Predictions of a model fitted to DFT for known or invented materials (not simulated directly):

Task: estimate the ML-r2SCAN+rVV10 with HSE06 band edges result for a tellurium trioxide (112̄0)/Ba₂ZnBi₂ (110) heterostructure.
Answer: valence offset (film less substrate) -3.5 eV